CoAl on ZnO(0001̄)
functional: ML-r2SCAN
interface energy: -1.93 J/m²

ScGa₂ on 6H-SiC(0001)
functional: ML-r2SCAN
interface energy: 1.54 J/m²

MoNi₃ on 6H-SiC(0001̄)
functional: ML-r2SCAN
interface energy: 1.40 J/m²

BaSi6 on Si(111), with segregated B
functional: ML-r2SCAN
interface energy: 0.26 J/m²

TiIr on Si(111)
functional: ML-r2SCAN
interface energy: 0.19 J/m²

PtGe on O-terminated diamond(001)
functional: ML-r2SCAN
interface energy: -0.89 J/m²

AuZn on ZnTe(001)
functional: ML-r2SCAN
interface energy: 0.70 J/m²

LaZn₄ on CdZnTe₂(110)
functional: ML-r2SCAN
interface energy: -0.01 J/m²

Lu₃Si₅ on AlP(110)
functional: ML-r2SCAN
interface energy: 0.25 J/m²

ScB₁₂ on 6H-SiC(0001̄)
functional: ML-r2SCAN
interface energy: 1.40 J/m²

HfGe2 on GaP(001)
functional: ML-r2SCAN
interface energy: 0.28 J/m²

ZrGa₂ on Ga₂AsP(001)
functional: ML-r2SCAN
interface energy: 0.70 J/m²

Hf₅Ga₃ on InAlP₂(001)
functional: ML-r2SCAN
interface energy: -0.37 J/m²

HfOs on AlGaN₂(0001)
functional: ML-r2SCAN
interface energy: 1.72 J/m²

AuGa₂ on Cd₂SeTe(110)
functional: ML-r2SCAN
interface energy: 0.52 J/m²

PtTe₂ on O-terminated diamond(001)
functional: ML-r2SCAN
interface energy: -1.25 J/m²

IrSn2 on In2AsP(001)
functional: ML-r2SCAN
interface energy: 0.88 J/m²

TaV₂ on ZnO(0001̄)
functional: ML-r2SCAN
interface energy: -2.09 J/m²

LaIr₂ on CdZnTe₂(110)
functional: ML-r2SCAN
interface energy: 0.10 J/m²

CaSi on GaN(0001)
functional: ML-r2SCAN
interface energy: 0.98 J/m²

Ti₃Cu₄ on 3C-SiC(001)
functional: ML-r2SCAN
interface energy: 1.06 J/m²

ScPd₃ on O-terminated diamond(110)
functional: ML-r2SCAN
interface energy: -0.70 J/m²

ZrB12 on BeTe(001)
functional: ML-r2SCAN
interface energy: 1.45 J/m²

Ta₂AlC on CdSe(101̄0)
functional: ML-r2SCAN
interface energy: 0.25 J/m²